Within ML-r2SCAN, intermetallic Ti3Mo2Tl2Ir8 (P-6m2, hexagonal) is found to have a modulus of elasticity in tension of 218 GPa.